Formula; Space group; Case; Theory; Remark; Result
amorphous Si0.56Zr0.27B0.17O1.489N0.284; -; -; ML-r2SCAN+rVV10; a learned potential made the glass; Young's modulus 84 GPa
Au3Zn on amorphous HfSiO4; -; -; ML-DFT (r2SCAN); "a learned potential made the glass; this method failed a lab check"; effective work function 4.60 eV
PtSn4 on O-terminated diamond(110); -; -; ML-r2SCAN with HSE06 band edges; this method failed a lab check; electron barrier 3.83 eV
LaTh2Mn3C6; Amm2, No. 38; -; ML-DFT (r2SCAN); -; bulk modulus 144 GPa
BiMoO3(SeO3)·H2O; P-1, No. 2; -; ML-r2SCAN+U; -; bulk modulus 48.0 GPa
Cs2MnH9; P6_3/mmc, No. 194; -; ML-DFT (r2SCAN); -; estimated band gap 3.94 eV
Sc3NbN4 (10-13); P-3m1, No. 164; -; ML-DFT (r2SCAN); -; work function 3.08 eV
amorphous Hf95Ba5 oxynitride with 19% N; -; -; ML-DFT (r2SCAN); a learned potential made the glass; static dielectric constant 20.8
BaLaLiS3; P-1; -; ML-r2SCAN and r2SCAN+rVV10; -; electronic permittivity 4.98
1T-TaSe2/ML MoSe2 junction; -; -; ML-r2SCAN+rVV10; -; unrelaxed work of separation 0.30 J/m²
La2Ni3RuAs4; P-4m2, No. 115; -; ML-DFT (r2SCAN); -; estimated band gap 0.00 eV
P63/mmc MnBi(10-10) on Pm-3m BaZrO3(110), fit 2; -; -; ML-r2SCAN+rVV10; this method failed a lab check; work of separation 0.78 J/m²
TaAs6O12; R-3, No. 148; neutral tantalum vacancy, under tantalum-rich conditions; ML-r2SCAN+U; -; formation energy 10.76 eV
NiAl(110) bonded to AlF3(11−20); -; -; ML-r2SCAN+rVV10 with HSE06 band edges; -; electron barrier 1.92 eV
tetragonal CaO2(001)/perovskite YScO3(001); -; -; ML-r2SCAN+rVV10 with HSE06 band edges; -; valence offset (film less substrate) -0.29 eV
Pb4ZrO6 (11-20); R-3c, No. 167; -; ML-DFT (r2SCAN); -; ionization potential 4.91 eV